These calculated values have been blurred a little, so none is exact.

We consider a diplatinum silicide (101) [I4/mmm] contact to gadolinium vanadate (110) [I4₁/amd] (remark: this method failed a lab check: a barrier's change between two metals on one substrate; 4f levels left out), for which the approximate r²SCAN+rVV10 with HSE06 band edges Φ_Bp is about 4.26 eV.
The Φ_Bp obtained with approximate r²SCAN+rVV10 with HSE06 band edges for a cobalt disilicide (111) [Fm-3m] contact to sodium nitrate (0001) [R-3c] (remark: this method failed a lab check: a barrier's change between two metals on one substrate) is about 3.7 eV.
In the case of I-4 Ni3P(110) on P4/nmm LaSF(001) (remark: this method failed a lab check: a barrier's change between two metals on one substrate), the Φ_Bp from approximate r²SCAN+rVV10 with HSE06 band edges is 2.80 eV.
The predicted Φ_Bp for crystalline WN on amorphous ZrO2 with 7 O/nm² between them (remark: a learned potential made the glass; doubtful), using approximate r²SCAN with HSE06 band edges, is 2.7 eV.
The entry for a zirconium disilicide (010) [Cmcm] contact to molybdenum ditelluride (0001) [P6₃/mmc] (remark: this method failed a lab check: a barrier's change between two metals on one substrate) records the approximate r²SCAN+rVV10 with HSE06 band edges Φ_Bp as 0.70 eV.
With approximate r²SCAN with HSE06 band edges, the Φ_Bp for a-HfSiO₄ with a crystalline Ag₃Ti overlayer, interfacial oxygen 2 nm⁻² (remark: a learned potential made the glass; doubtful) is 4.77 eV.
With approximate r²SCAN+rVV10 with HSE06 band edges, the Φ_Bp for an yttrium disilicide (101) [I4₁/amd] contact to terbium oxytelluride (102) [I4/mmm] (remark: this method failed a lab check: a barrier's change between two metals on one substrate; 4f levels left out) is about 1.2 eV.
The predicted Φ_Bp for CoAl on c-BN(001) (remark: this method failed its lab check), using approximate r²SCAN with HSE06 band edges, is about 3.0 eV.
This section concerns ScAg₄ on F-terminated diamond (001) (remark: this method failed its lab check), whose Φ_Bp in approximate r²SCAN with HSE06 band edges is 5.39 eV.
Using approximate r²SCAN with HSE06 band edges, we find that the Φ_Bp for HfH2 on β-Ga2O3(100) (remark: this method failed its lab check) is about 3.9 eV.
The table lists the approximate r²SCAN with HSE06 band edges Φ_Bp for PtTe on zinc oxide (000-1) (remark: this method failed its lab check) as about 0.75 eV.
Applied to an arsenic (0001) [R-3m] contact to AlGaAs₂ (100) [P-4m2] [zincblende (110)] (remark: this method failed a lab check: a barrier's change between two metals on one substrate), approximate r²SCAN+rVV10 with HSE06 band edges gives the Φ_Bp as 0.66 eV.
Estimated Φ_Bp for a zirconium dodecaboride (110) [Fm-3m] contact to lutetium titanate (110) [Fd-3m] (remark: this method failed a lab check: a barrier's change between two metals on one substrate) (approximate r²SCAN+rVV10 with HSE06 band edges): 3.9 eV.
